Machine-learning estimates, not calculations

Bi_C–V_C pair [-1] in SiC in F-43m (3C) was studied in surrogate r2SCAN, where its migration barrier equals 5.47 eV.
Within ML-estimated HSE06, Lu at a site normally held by Hf directly beside the Mo_Hf substitutional defect in monoclinic HfO2 in P21/c (remark: shallow levels aren't counted) is found to have a position of the 0/-1 level above the VBM of 3.48 eV.